Surrogate-model predictions

With surrogate r²SCAN+rVV10, we obtain for P63/mmc MnAs(10-10) on C2/c GdNbO4(110) (remark: this method failed a lab check: work of separation) an interfacial work of separation of 0.61 J m-2.
With surrogate r²SCAN+rVV10, we obtain for Pnnm Zr2Se(010) on P63/mmc Tc(0001) an interfacial work of separation of 3.61 J m-2.
Calculations on the zircon-structured hafnium silicate (101)/tantalum(110) interface with surrogate r²SCAN+rVV10 (remark: this method failed a lab check: a work of adhesion's change between two substrates) yield an interfacial work of separation of 1.8 J m-2.
Calculations on Co2MnSn(111) deposited on ruthenium(10-10) with surrogate r²SCAN+rVV10 yield an interfacial work of separation of 4.85 J m-2.
With surrogate r²SCAN+rVV10, we obtain for Pd3Sn(100) deposited on rhodium(111) an interfacial work of separation of 3.85 J m-2.
With surrogate r²SCAN+rVV10, we obtain for platinum diphosphide (110) deposited on calcium zirconate (001) an interfacial work of separation of 1.38 J m-2.
Calculations on niobium diselenide (0001) deposited on sodium peroxide (0001) with surrogate r²SCAN+rVV10 (remark: this method failed a lab check: work of separation) yield an interfacial work of separation of 0.65 J m-2.
With surrogate r²SCAN+rVV10, we obtain for cubic carbon(111) deposited on RbNdS2(10-11) an interfacial work of separation of 0.55 J m-2.
Calculations on TiIr3(110) deposited on Nb2B3(010) with surrogate r²SCAN+rVV10 yield an interfacial work of separation of 5.05 J m-2.
With surrogate r²SCAN+rVV10, we obtain for P-421m BaSe3(100) on P-62m CaAgAs(10-10) an interfacial work of separation of 1.49 J m-2.
With surrogate r²SCAN+rVV10, we obtain for LaCd(110) deposited on zinc(0001) an interfacial work of separation of 1.77 J m-2.
With surrogate r²SCAN+rVV10, we obtain for Fm-3m HfB12(111) on Pbcn Mo2C(010) an interfacial work of separation of 5.41 J m-2.
With surrogate r²SCAN+rVV10, we obtain for bismuth ruthenate (100) deposited on palladium(111) an interfacial work of separation of 1.75 J m-2.
With surrogate r²SCAN+rVV10, we obtain for RbLuO2(0001) deposited on yttrium phosphate (110) an interfacial work of separation of 0.26 J m-2.
With surrogate r²SCAN+rVV10, we obtain for rhenium(10-10) deposited on NaInSe2(10-14) (remark: this method failed a lab check: work of separation) an interfacial work of separation of 1.91 J m-2.
Calculations on Fd-3m LiGa(100) on P-31c Ti6O(0001) with surrogate r²SCAN+rVV10 yield an interfacial work of separation of 2.59 J m-2.
Calculations on tungsten diselenide (0001) deposited on beryllium telluride (100) with surrogate r²SCAN+rVV10 yield an interfacial work of separation of 0.34 J m-2.
With surrogate r²SCAN+rVV10, we obtain for I4/m Ti5Se4(110) on R-3m NaScO2(10-14) (remark: this method failed a lab check: work of separation) an interfacial work of separation of 0.59 J m-2.
Calculations on Ca(111) on NbC(001) (rock salt structure) with surrogate r²SCAN+rVV10 (remark: this method has passed no lab check, and failed one on pairs that react) yield an interfacial work of separation of 1.88 J m-2.
Calculations on ScNi2(110) deposited on bcc tungsten(110) with surrogate r²SCAN+rVV10 yield an interfacial work of separation of 4.68 J m-2.
With surrogate r²SCAN+rVV10, we obtain for platinum(100) deposited on platinum diarsenide (100) (remark: this method failed a lab check: work of separation) an interfacial work of separation of 3.15 J m-2.
With surrogate r²SCAN+rVV10, we obtain for Tl(0001) on Sc-ended ScB2(11−21) (aluminium diboride structure) (remark: this method has passed no lab check, and failed one on pairs that react) an interfacial work of separation of 1.3 J m-2.
With surrogate r²SCAN+rVV10, we obtain for titanium trialuminide (001) deposited on Nb2Se9(001) (remark: this method failed a lab check: work of separation) an interfacial work of separation of 2.07 J m-2.
With surrogate r²SCAN+rVV10, we obtain for P63/mmc BaAgSb(0001) on P-3m1 SnS2(0001) an interfacial work of separation of 0.71 J m-2.